ML estimates for known or invented materials.

With ML-r2SCAN+D3, we obtain for amorphous Ge–As–Se (21 at.% Ge, 14 at.% As and 65 at.% Se) (remark: a learned potential made the glass) a predicted band gap excluding tail states of 1.78 eV.